These calculated values have been blurred a little, so none is exact

formula & symmetry & system & functional & remark & result \\
\hline
zinc-blende SiGe & F-43m & complex of a vacant Ge site and interstitial H, chemically ordered alloy & approximate HSE06 hybrid DFT & v_Ge–H_i(0) can rearrange into a lower defect; v_Ge–H_i(-1) can rearrange into a lower defect & trap depth E$_{c}$ − E$_{t}$ (0/-) 0.48 eV \\
α-Al2O3 & R-3c & C on O's site next to N on O's site & approximate HSE06 hybrid DFT & - & trap depth E$_{c}$ − E$_{t}$ (-/2-) 2.75 eV \\